a-GeAsTe (atomic ratio Ge:As:Te = 12:52:36); an ML model of a learned potential; volumetric mass density: 5.1 g/cm³
amorphous Te44Ta39Y11Ti6 oxynitride with 15% N; an ML model of a learned potential; volumetric mass density: 5.7 g/cm³
amorphous Si54Al37Sr9 oxynitride with 8% N; an ML model of a learned potential; volumetric mass density: 2.7 g/cm³
a-Si–Al–O–N (28.1 at.% Si, 7.9 at.% Al, 55.6 at.% O and 8.3 at.% N); an ML model of a learned potential; volumetric mass density: 2.4 g/cm³